Task: estimate the ML-r²SCAN+rVV10 result for Fe3O(BO3)Cl in Pc.
Answer: energy separation between the two lowest conduction bands 0.27 eV

Q: What does ML-DFT-r2SCAN give for CsC4N5 in P2_1/c?
A: The energy separation between the two lowest conduction bands is 0.00 eV.

Q: What does ML-r²SCAN+rVV10 give for BiMgAgTe3 in Cm?
A: The energy separation between the two lowest conduction bands is 0.62 eV.

Task: estimate the ML-r²SCAN+rVV10 result for Ca2AlO3Cl in P4/nmm.
Answer: energy separation between the two lowest conduction bands 0.12 eV

Q: What does ML-r²SCAN+rVV10 give for N12Tl13FO4 in P2_1?
A: The energy separation between the two lowest conduction bands is 0.10 eV.

Q: What does ML-DFT-r2SCAN give for GaTbF4 in Cm?
A: The energy separation between the two lowest conduction bands is 1.10 eV.

Q: What does ML-r²SCAN+rVV10 give for MnI in F-43m?
A: The energy separation between the two lowest conduction bands is 1.10 eV.

Task: estimate the ML-r²SCAN+rVV10 result for CrH28C32O8 in P1.
Answer: energy separation between the two lowest conduction bands 0.18 eV

Q: What does ML-r²SCAN+rVV10 give for Ba3Po4Br2 in C2/c?
A: The energy separation between the two lowest conduction bands is 0.12 eV.

Q: What does ML-DFT-r2SCAN give for Er2SiO5 in C2/c?
A: The energy separation between the two lowest conduction bands is 0.91 eV.

Task: estimate the ML-r²SCAN+rVV10 result for Ge2SiSe4 in P2_1/c.
Answer: energy separation between the two lowest conduction bands 0.03 eV

Q: What does ML-DFT-r2SCAN give for Al3Mg2NaF14 in Pm?
A: The energy separation between the two lowest conduction bands is 2.05 eV.

Task: estimate the ML-r²SCAN+rVV10 result for C6H5CaOS in P2_12_12_1.
Answer: energy separation between the two lowest conduction bands 0.00 eV

Task: estimate the ML-r²SCAN+rVV10 result for Ag2H6C11S3Br2O5 in P-1.
Answer: energy separation between the two lowest conduction bands 0.10 eV

Task: estimate the ML-DFT-r2SCAN result for InSe2O5Sb in C2221.
Answer: energy separation between the two lowest conduction bands 0.10 eV

Q: What does ML-DFT-r2SCAN give for CdSc14Sr17O39 in P4_1?
A: The energy separation between the two lowest conduction bands is 0.19 eV.